Estimates from a network trained on simulations for materials that may not exist (not calculations).

Task: estimate the ML-DFT-r2SCAN result for NiPd$_{2}$Y$_{5}$Zn$_{8}$ (space group I$\bar{4}$, tetragonal).
Answer: plasma energy ħω_p 2.84 eV